Machine-learning estimates, not calculations

{"compound": "cubic ThRh₃(111) covered by cubic ThSe(100)", "method": "surrogate r²SCAN+rVV10", "work of separation per unit area [J m⁻²]": 2.8}
{"compound": "P4/mmm MnGa(001) on Pbcn W2C(111)", "method": "surrogate r²SCAN+rVV10", "work of separation per unit area [J m⁻²]": 4.3}